These notes report only estimates from a machine-learned model of what the named methods would give, not calculations or measurements. Some random noise has been added.

The surrogate HSE06 result for the binding energy of the complex (neutral defects, > 0 is attractive) of a Br–Na defect pair (Br_O–Naᵢ) in C-type scandium(III) oxide is -0.5 eV.
System: a Zn-for-Ti substitution neighboring the Au interstitial (Zn_Ti–Au_i) in anatase TiO2 (I4_1/amd); functional: surrogate HSE06; binding energy (positive if they attract) (between neutral defects): 1.2 eV.
For reference, the surrogate HSE06 interstitial binding energy (relative to the existing neutral cluster and a distant neutral interstitial, positive if bound) for interstitial sodium bound to a vacancy with two Al on neighbouring lattice sites in Si is 1.72 eV.
Within surrogate HSE06, the pair binding energy (positive if bound) for neutral defects for the (S(Te)–Li(Cd)) defect complex in cubic CdTe comes to 0.6 eV.
Surrogate HSE06 defect-pair binding energy (all species neutral, positive for attraction) for the sulfur adatom and substitutional indium on the Te site in adjacent positions in the monolayer MoTe<sub>2</sub> lattice: 1.9 eV.
This section concerns Se on O's site next to Zn on Sr's site in tetragonal SrTiO3 (I4/mcm), whose binding energy (positive if they attract) (between neutral defects) in surrogate HSE06 is 1.8 eV.
Our surrogate r2SCAN+rVV10 estimate of the work of separation (relaxed, with the impurity staying on whichever surface gives the lower energy) for Sc(0001) on TaN-terminated Ta<sub>2</sub>N(11-21) with boron impurities at 5.9e14 cm⁻² where the two meet (remark: this method has passed no lab check, and failed one on pairs that react) is 4.0 J/m².
Next is Ni(111) on VN(110) with a sheet density of 3.4e14 boron atoms per cm² between them (remark: this method has passed no lab check, and failed one on pairs that react), where surrogate r2SCAN+rVV10 puts the separation energy per unit area (after relaxation, impurity kept on the side that minimizes the energy) at 3.95 J/m².
Next is a defect pair of vanadium at a substitutional site and Sc at a substitutional site in diamond cubic elemental silicon (#227), where surrogate HSE06 puts the pair binding energy for neutral pair from neutral constituents (positive means attraction) at about 3.0 eV.
The surrogate HSE06 prediction for the binding energy (positive if they attract) (between neutral defects) of Ag on Si's site next to interstitial Ni in zinc-blende SiGe (F-43m, an ordered alloy) is 1.2 eV.
In the surrogate r2SCAN description of tin substituting for Si at the interface of SiGe(110) with an overlayer of VGe<sub>2</sub> (remark: an idealized interface), the segregation energy (dopant energy at the best interface site minus that inside the semiconductor) is -0.3 eV.
The short answer is that the surrogate HSE06 complex binding energy for neutral pair from neutral constituents (positive if bound) for a C substitutional neighboring a Mo substitutional (C_Ge–Mo_Ge) in Ge (germanium) is 1.40 eV.
